Surrogate-model predictions

| compound | case | functional | result |
|---|---|---|---|
| ZnO (zinc(II) oxide) | defect pair of the vanadium interstitial and a Si dopant on a Zn site | ML-hybrid DFT (HSE06) | E_bind for (Si_Zn-vanadium_i)³⁺ from Si_Zn²⁺ + vanadium_i⁺ (energy cost of separating the pair) -1.02 eV |
| wurtzite GaN | complex of a manganese atom occupying a gallium site and a niobium atom occupying a gallium site | ML-HSE06 | binding energy for E_F pinned at the valence band's top -0.96 eV |
| ZB InP | nearest-neighbor pair of substitutional Si on the P sublattice and Ga in place of one P atom | estimated HSE06 | binding energy (positive if they attract) (Fermi level at the valence band's top) 1.22 eV |
| monoclinic ZrO2 | W_Zr substitution beside magnesium at a zirconium site | ML-HSE06 | binding energy of the complex formed via Mg_Zr(-2) + W_Zr(+2) → Mg_Zr–W_Zr(0) 1.09 eV |